Predictions of a model fitted to DFT for real and hypothetical materials (not first-principles results):

With ML-r2SCAN, we obtain for MgHgS2 (P-4m2) a static dielectric constant of 12.